Au2S2Y7 [Imm2] by ML-r²SCAN → modulus of rigidity (G) 34.8 GPa